Estimates for ideal, clean interfaces

compound  functional  remark  work of separation W_sep [J m⁻²]
trigonal SrMg2Bi2 (10-11) on top of monoclinic MgWO4 (010)  ML-r2SCAN+rVV10  -  0.54
Pm-3m TmAu(110) on Fd-3m Ca2Ta2O7(110)  ML-r2SCAN+rVV10  this method failed a lab check: work of separation  1.42
hexagonal Zr5Al3C (10-10) on top of tetragonal Ba2CaWO6 (001)  ML-r2SCAN+rVV10  this method failed a lab check: work of separation  1.54
I4/m Ta4N5(001) on Pm-3n Mo3Si(100)  ML-r2SCAN+rVV10  -  3.52
I4/mcm CuAl2(110) on Fm-3m Pb(100)  ML-r2SCAN+rVV10  -  1.29
P21/c MoO2(10-1) on I4/mmm Sr4As2O(101)  ML-r2SCAN+rVV10  this method failed a lab check: work of separation  1.14
tetragonal Pt2Si (112) on top of hexagonal Hf5Ge3 (10-10)  ML-r2SCAN+rVV10  -  4.1
P6/mmm TiB2(0001) on Cmcm NiB(111)  ML-r2SCAN+rVV10  -  5.43